About these data: all values are estimated by a machine-learned model of the named method and are neither calculated nor measured. Some random noise has been added.

For a system consisting of a single Zn2V defect in α-germanium, the ML-predicted hybrid DFT (HSE06) cluster binding energy (isolated neutral vacancy and dopants minus the neutral cluster) is 2.20 eV.
System: a defect pair of H incorporated on the Si sublattice and Ni incorporated on the Si sublattice (HSi–NiSi) in zinc-blende Si0.5Ge0.5 (chemically ordered alloy); functional: ML-predicted hybrid DFT (HSE06); complex binding energy (positive if bound) for neutral defects: 0.7 eV.
ML-predicted hybrid DFT (HSE06) Eb for neutral pair from neutral constituents (positive = bound) for Y on Ge's site next to interstitial Zn in zinc-blende SiGe (F-43m, an ordered alloy): about 3.4 eV.
System: the N-Li pair (N_Si–Li_Ge) in zincblende Si0.5Ge0.5 (alloy with ordered site occupancy); functional: ML-predicted hybrid DFT (HSE06); binding energy Eb (neutral defects, energy cost of separating the pair): 2.9 eV.
If you need the binding energy of the complex (isolated defects minus complex) for neutral pair from neutral constituents for a substitutional boron dopant adjacent to a substitutional tantalum dopant in germanium (Ge), ML-predicted hybrid DFT (HSE06) gives about 1.27 eV.
